At the ML-HSE06 level, NaGaGe2O6 (C2/c) shows an ε_∞ of 3.12. At the ML-r²SCANh level, AlGa7N8 (Cm, No. 8) shows an ε_∞ of 5.06. According to ML-HSE06, Ba3F24In3Mo2Ru3 (Pm, No. 6) has an ε_∞ of 3.02. According to ML-r2SCAN, NbO4Rh (P-42_1m, No. 113) has an ε_∞ of 8.5. According to ML-r²SCAN and HSE06, BFO4S (R3, No. 146) has an ε_∞ of 2.17. At the ML-HSE06 level, KCu3Se2 (P-3m1) shows an ε_∞ of 5.12. According to ML-r²SCAN and HSE06, Al4Cu5Gd2O14 (P-1, No. 2) has an ε_∞ of 4.09. According to ML-HSE06, on the structure from r²SCAN, HfTiO4 (hafnium titanate) (P2_1/c, No. 14) has an ion-clamped dielectric constant from the HSE06 hybrid functional of 5.07. According to ML-r2SCAN, As2Ba2Be6CdP4 (Cc, No. 9) has an ε_∞ of 9.3. At the ML-r²SCAN and r²SCAN+rVV10 level, Cr5CsSe8 (C2/m, No. 12) shows an ε_∞ of 10.8. At the ML-HSE06 level, Cd3Ta2O8 (P21) shows an ε_∞ of 4.24. According to ML-HSE06, N2SnSr (P1, No. 1) has an ε_∞ of 5.44. At the ML-r²SCAN and r²SCAN+rVV10 level, CMgO5Si (C2, No. 5) shows an ε_∞ of 2.44. According to ML-r2SCAN, In4Rb4SeTe7 (P1, No. 1) has an optical dielectric constant calculated with r2SCAN of 5.41. At the ML-r²SCAN and HSE06 level, FeTe2Zn (Amm2, No. 38) shows an ε_∞ of 8.4. At the ML-r2SCAN level, AsO7P2 (C2, No. 5) shows an optical dielectric constant calculated with r2SCAN of 3.04.